1. tetragonal SrZn₃In₆SiHgS₁₆ (P4/n, tetragonal), vacancy on the S sublattice, in the growth that favours it most: ML-r²SCAN+rVV10 with HSE06 band edges (remark: further charges may be stable) defect formation energy E^f for a mid-gap Fermi level 1.09 eV
2. orthorhombic Mg₂InPN₄ (Pmn2₁, orthorhombic), Li in an interstitial position, in the growth that favours it most: ML-r²SCAN with HSE06 band edges (remark: further charges may be stable) defect formation energy E^f for a mid-gap Fermi level 0.97 eV
3. cubic BeS (F4̄3m, cubic), P substituting for S: an ML model of the study of a defect (r²SCAN, against HSE06's band edges, with one trapped carrier's self-interaction removed) (remark: further charges may be stable) defect formation energy at mid-gap under the most favorable growth conditions 0.97 eV
4. tetragonal SnTe₂ (I4̄2d, tetragonal), Be in an interstitial position, in the growth that favours it most: ML-r²SCAN with HSE06 band edges (remark: further charges may be stable) defect formation energy E^f for a mid-gap Fermi level 1.40 eV
5. rhombohedral Be₅PoTe₄ (R3m, rhombohedral), Te self-interstitial, in the growth that favours it most: ML-r²SCAN+rVV10 with HSE06 band edges (remark: further charges may be stable) defect formation energy E^f for a mid-gap Fermi level 4.06 eV
6. monoclinic Al₇SiAs₂P₆ (Cm, monoclinic), P on the Al site, in the growth that favours it most: ML-r²SCAN+rVV10 with HSE06 band edges (remark: further charges may be stable) defect formation energy E^f for a mid-gap Fermi level 2.11 eV
7. tetragonal ZnGeSb₂ (I4̄2d, tetragonal), vacancy on the Zn sublattice, in the growth that favours it most: ML-r²SCAN+rVV10 with HSE06 band edges (remark: further charges may be stable) defect formation energy E^f for a mid-gap Fermi level 0.79 eV
8. rhombohedral AgP₃Se₆ (R3, rhombohedral), vacancy on the P sublattice, in the growth that favours it most: ML-r²SCAN with HSE06 band edges (remark: further charges may be stable) defect formation energy E^f for a mid-gap Fermi level 1.04 eV
9. Cr2Te4O11 (P21), N on O's site, in the growth that favours it most: ML-r²SCAN with HSE06 band edges (remark: further charges may be stable) defect formation energy E^f for a mid-gap Fermi level 3.30 eV
10. orthorhombic Sr₅Sb₂O₂ (Ima2, orthorhombic), Li substituting for Sr: an ML model of the study of a defect (r²SCAN+rVV10, against HSE06's band edges, with one trapped carrier's self-interaction removed) (remark: further charges may be stable) defect formation energy at mid-gap under the most favorable growth conditions 0.50 eV
11. In2GeSe (I-42d), Si on Ge's site, in the growth that favours it most: ML-r²SCAN+rVV10 with HSE06 band edges (remark: further charges may be stable) defect formation energy E^f for a mid-gap Fermi level 0.15 eV
12. YNbO4 (P2/c), F on O's site, in the growth that favours it most: ML-r²SCAN with HSE06 band edges (remark: further charges may be stable) defect formation energy E^f for a mid-gap Fermi level -0.77 eV
13. monoclinic Na₂GeSiS₄ (P2₁, monoclinic), S on the Na site, in the growth that favours it most: ML-r²SCAN+rVV10 with HSE06 band edges (remark: further charges may be stable) defect formation energy E^f for a mid-gap Fermi level 1.24 eV
14. orthorhombic K₉Na₆Li₃Sb₄P₂ (Pnnm, orthorhombic), K on the Li site: an ML model of the study of a defect (r²SCAN, against HSE06's band edges) (remark: further charges may be stable) defect formation energy at mid-gap under the most favorable growth conditions 0.33 eV
15. MgSe2 (Pa-3), N on Se's site, in the growth that favours it most: ML-r²SCAN with HSE06 band edges (remark: further charges may be stable) defect formation energy E^f for a mid-gap Fermi level 3.23 eV
16. monoclinic Mg₂Sn₂As₃P (C2, monoclinic), Nd substituting for Sn, in the growth that favours it most: ML-r²SCAN+rVV10 with HSE06 band edges (remark: further charges may be stable) defect formation energy E^f for a mid-gap Fermi level 2.47 eV
17. monoclinic YAl₇N₈ (Cm, monoclinic), Ga substituting for Al: an ML model of the study of a defect (r²SCAN, against HSE06's band edges) (remark: further charges may be stable) defect formation energy at mid-gap under the most favorable growth conditions -0.04 eV
18. Hg2ZnSe2S (Cmc21), S vacancy, in the growth that favours it most: ML-r²SCAN+rVV10 with HSE06 band edges (remark: further charges may be stable) defect formation energy E^f for a mid-gap Fermi level 0.87 eV
19. monoclinic PrScO₃ (C2/c, monoclinic), Pr on the Sc site, in the growth that favours it most: ML-r²SCAN with HSE06 band edges (remark: further charges may be stable) defect formation energy E^f for a mid-gap Fermi level 1.40 eV
20. CaC2 (I4/mmm), B on C's site, in the growth that favours it most: ML-r²SCAN with HSE06 band edges (remark: further charges may be stable) defect formation energy E^f for a mid-gap Fermi level -0.30 eV
21. beta-RbNdMo₂O₈, Zr substituting for Nd, in the growth that favours it most: ML-r²SCAN with HSE06 band edges (remark: further charges may be stable) defect formation energy E^f for a mid-gap Fermi level -0.28 eV
22. tetragonal Ti₈ZnNi₇O₂₄ (I4̄, tetragonal), Al substituting for Ti, in the growth that favours it most: ML-r²SCAN with HSE06 band edges (remark: further charges may be stable) defect formation energy E^f for a mid-gap Fermi level 0.15 eV
23. orthorhombic TiO₂ (Pbca, orthorhombic), Cl in an interstitial position: an ML model of the study of a defect (r²SCAN, against HSE06's band edges) (remark: further charges may be stable) defect formation energy at mid-gap under the most favorable growth conditions 5.54 eV
24. K4GeO3(NH2)2 (P21/c), Sr on K's site, in the growth that favours it most: ML-r²SCAN with HSE06 band edges (remark: further charges may be stable) defect formation energy E^f for a mid-gap Fermi level 0.13 eV
25. Ba3SrZn2W2O12 (R3m), Gd on Ba's site, in the growth that favours it most: ML-r²SCAN with HSE06 band edges (remark: further charges may be stable) defect formation energy E^f for a mid-gap Fermi level -0.29 eV
26. orthorhombic CuBSe₂ (Pna2₁, orthorhombic), H in an interstitial position: an ML model of the study of a defect (r²SCAN, against HSE06's band edges) (remark: further charges may be stable) defect formation energy at mid-gap under the most favorable growth conditions 1.04 eV
27. orthorhombic Mg₂HgS₃ (Fdd2, orthorhombic), Au substituting for Mg, in the growth that favours it most: ML-r²SCAN with HSE06 band edges (remark: further charges may be stable) defect formation energy E^f for a mid-gap Fermi level 1.12 eV
28. MgBe2V2O8 (P-3), Pb on V's site, in the growth that favours it most: ML-r²SCAN with HSE06 band edges (remark: further charges may be stable) defect formation energy E^f for a mid-gap Fermi level 3.88 eV
29. InAl3P4 (P-43m), Ge on P's site: an ML model of the study of a defect (r²SCAN, against HSE06's band edges) (remark: further charges may be stable) defect formation energy at mid-gap under the most favorable growth conditions 1.21 eV
30. monoclinic SrMnSbOSe₂ (P2₁/m, monoclinic), vacancy on the Mn sublattice, in the growth that favours it most: ML-r²SCAN with HSE06 band edges (remark: further charges may be stable) defect formation energy E^f for a mid-gap Fermi level 0.85 eV
31. TeO2 (P212121), Sn on Te's site, in the growth that favours it most: ML-r²SCAN with HSE06 band edges (remark: further charges may be stable) defect formation energy E^f for a mid-gap Fermi level 2.38 eV
32. orthorhombic Sb₄Se₃S₃ (Pmc2₁, orthorhombic), As in an interstitial position: an ML model of the study of a defect (r²SCAN+rVV10, against HSE06's band edges) (remark: further charges may be stable) defect formation energy at mid-gap under the most favorable growth conditions 0.82 eV